Cs<sub>2</sub>KHgF<sub>6</sub> (Fm-3m) / ML-HSE06 / predicted E<sub>gap</sub>: 0.34 eV
N3B10Ge (Cm) / ML-HSE06 / predicted E<sub>gap</sub>: 2.19 eV
TiWO2N2 (P21) / ML-HSE06 / predicted E<sub>gap</sub>: 2.38 eV
MgMnBiO<sub>6</sub> (Immm) / ML-HSE06 / predicted E<sub>gap</sub>: 0.19 eV
CsRb<sub>3</sub>Re<sub>2</sub>O<sub>6</sub>F<sub>6</sub> (P3m1) / ML-GW (G0W0@r2SCAN) / predicted E<sub>gap</sub>: 6.89 eV
Mg<sub>2</sub>MoSe<sub>2</sub>S (C222) / ML-DD-RSH-CAM with spin-orbit coupling / predicted E<sub>gap</sub>: 1.88 eV
Fr<sub>3</sub>LaNb<sub>2</sub>O<sub>8</sub> (P-3m1) / ML-HSE06 / predicted E<sub>gap</sub>: 5.75 eV
C<sub>3</sub>H<sub>12</sub>Al<sub>2</sub>In<sub>2</sub>Se<sub>7</sub> (P2<sub>1</sub>) / ML-HSE06 / predicted E<sub>gap</sub>: 3.14 eV
AgIn5Te8 (P-42m) / ML-HSE06 / predicted E<sub>gap</sub>: 1.07 eV
ordered Cd<sub>0.8</sub>Zn<sub>0.2</sub>O (I4/m) / ML-HSE06 / predicted E<sub>gap</sub>: 1.00 eV
MgGeO<sub>3</sub>·6H<sub>2</sub>O (C2/c) / ML-HSE06 / predicted E<sub>gap</sub>: 6.36 eV
Y2Zr2O5Se2 (I4/mmm) / ML-HSE06 / predicted E<sub>gap</sub>: 2.65 eV
MgSn<sub>2</sub>B<sub>2</sub>O<sub>8</sub> (P-1) / ML-HSE06 / predicted E<sub>gap</sub>: 4.33 eV
ZnGePb<sub>2</sub>O<sub>6</sub> (I-42m) / ML-HSE06 / predicted E<sub>gap</sub>: 1.58 eV
CeZnPN (R-3m) / ML-HSEsol / predicted E<sub>gap</sub>: 1.14 eV
Sr<sub>6</sub>Y<sub>2</sub>Ga<sub>4</sub>O<sub>15</sub> (P2/c) / ML-HSE06 / predicted E<sub>gap</sub>: 5.17 eV
Rb<sub>2</sub>Na<sub>2</sub>HgP<sub>2</sub> (R-3m) / ML-HSE06 / predicted E<sub>gap</sub>: 1.60 eV
CsTa2SbO8 (P2/c) / ML-HSE06 / predicted E<sub>gap</sub>: 5.03 eV
CdNi2O3(O2) (Cmcm) / ML-HSE06 / predicted E<sub>gap</sub>: 0.23 eV
YbZnP<sub>4</sub> (C2) / ML-HSEsol / predicted E<sub>gap</sub>: 0.79 eV
KCaCoH<sub>6</sub> (F-43m) / ML-HSE06 / predicted E<sub>gap</sub>: 4.34 eV
CdVO3Cl (Pnma) / ML-HSE06 / predicted E<sub>gap</sub>: 4.07 eV
Sr<sub>5</sub>Nb<sub>4</sub>O<sub>15</sub> (P-3c1) / ML-DD-r2SCANH with spin-orbit coupling / predicted E<sub>gap</sub>: 5.21 eV
NaTlBeCl4 (P21/m) / ML-evGW0 / predicted E<sub>gap</sub>: 7.14 eV
CsFe2O4 (P6322) / ML-HSE06 / predicted E<sub>gap</sub>: 1.93 eV
Ra<sub>3</sub>In<sub>2</sub>O<sub>5</sub>Cl<sub>2</sub> (I4/mmm) / ML-HSE06 / predicted E<sub>gap</sub>: 2.58 eV
AcMgAgAs<sub>2</sub> (P3m1) / ML-G0W0 with spin-orbit coupling / predicted E<sub>gap</sub>: 1.24 eV
Y<sub>2</sub>PTe (P6<sub>3</sub>/mmc) / ML-HSE06 / predicted E<sub>gap</sub>: 0.00 eV
K<sub>4</sub>CdBi<sub>2</sub> (R-3m) / ML-HSE06 / predicted E<sub>gap</sub>: 0.84 eV
Cs7KTl4Zn4Br12Cl12 (C2) / ML-HSE06 / predicted E<sub>gap</sub>: 1.72 eV
KH2PO4 (Fdd2) / ML-G0W0 with spin-orbit coupling / predicted E<sub>gap</sub>: 9.44 eV
InAlFe<sub>2</sub>O<sub>6</sub> (R3) / ML-HSE06 / predicted E<sub>gap</sub>: 3.65 eV